Surrogate-model predictions for materials that may not exist.

Sc₅Si₃/Si(111) Schottky contact, with As segregated at the interface / ML-r²SCAN with HSE06 band edges (remark: this method failed a lab check) / n-SBH: 0.23 eV